Estimates, from a fitted model

> what's the room-temperature ML-estimated volume per atom of the calcium bismuth sulfide Ca2Bi2S5?
25.4 Å³

> what's the room-temperature ML-estimated volume per atom of HgBa2CaS1.628O2.442?
21.6 Å³

> what's the room-temperature ML-estimated volume per atom of AsFeSe4?
20.1 Å³

> what's the room-temperature ML-estimated volume per atom of the neodymium chromium copper oxide NdCr3CuO7?
10.76 Å³

> what's the room-temperature ML-estimated volume per atom of TlAsC6Se16F14?
21.2 Å³

> what's the room-temperature ML-estimated volume per atom of TiCo0.25S1.94O0.06?
16.74 Å³

> what's the room-temperature ML-estimated volume per atom of the magnesium tantalum indium nitride Mg2TaInN4 (Pmn21, No. 31)?
13.05 Å³

> what's the room-temperature ML-estimated volume per atom of SbSc2O6?
11.27 Å³

> what's the room-temperature ML-estimated volume per atom of the Er-Au compound ErAu3?
18.63 Å³

> what's the room-temperature ML-estimated volume per atom of GeSnOF2?
17.85 Å³

> what's the room-temperature ML-estimated volume per atom of Na2Al2As2Se9?
26.8 Å³

> what's the room-temperature ML-estimated volume per atom of CoH4C6SN1.9Se0.1Cl2?
13.25 Å³